Properties predicted by machine learning.

[ML-r2SCAN with HSE06's shift] amorphous Mo55Y45 oxide (remark: a learned potential made the glass; this method failed a lab check): predicted optical band gap (Tauc) = 4.12 eV